{"formula": "amorphous Pd82Ag15Na3 oxide", "xc": "ML-r²SCAN+rVV10", "remark": "a learned potential made the glass", "dens. [g/cc]": 6.37}